Rough figures, taken from calculations and perturbed at random.

Entry for the phosphorus impurity occupying germanium site 4 in plane 3, surrounded by 3 Ge and 1 Si, at an amorphous Ti0.50(Si,Ge)0.50 contact on Si0.5Ge0.5 (sample 4): approximate HSE06 (Ansatz, unrelaxed) change in electron Schottky barrier height = about -0.48 eV.
[approximate HSE06 + spin-orbit coupling] The change in electron Schottky barrier height for P_Ge on the film side of the a-Ti0.33(Si,Ge)0.67/Si0.5Ge0.5 interface (site 5, coordinated by 3 Ti and 2 Si, sample 3) is -0.1 eV.
At the approximate r2SCAN (VASP, relaxed, k points: 4) level, the change in electron Schottky barrier height for arsenic incorporated interstitially in an amorphous Ti0.50Si0.50 film contacting Si (site 3 of sample 6, with 2 titanium and 6 silicon neighbors) is about -0.09 eV.
For Si0.5Ge0.5 contacted by an amorphous Ti0.50(Si,Ge)0.50 film containing gallium on germanium site 6 (adjacent to 1 Ti, 4 Ge and 1 Si, sample 11), the change in electron Schottky barrier height at the approximate r2SCAN (VASP, unrelaxed) level of theory is about 0.09 eV.
Question: For As for Si in plane 1 (site 4, with 4 Ti and 3 Si as neighbours) at a contact of amorphous Ti0.50Si0.50 on Si, sample 1, what is the change in electron Schottky barrier height in approximate HSE06 + spin-orbit coupling? Answer: 0.1 eV.
Property: change in electron Schottky barrier height; system: indium incorporated interstitially in an amorphous Ti0.50Si0.50 film contacting Si (site 1 of sample 25, with 1 titanium and 8 silicon neighbors); approximate r2SCAN (VASP, relaxed, spin orbit: False) value: about 0.15 eV.
According to approximate r2SCAN (VASP, relaxed), the change in electron Schottky barrier height for a substitutional Se dopant on the Si site with 4 Ti and 3 Si neighbours (site 1) in an amorphous Ti0.50(Si,Ge)0.50 contact layer on Si0.5Ge0.5 (sample 4) equals 0.0 eV.
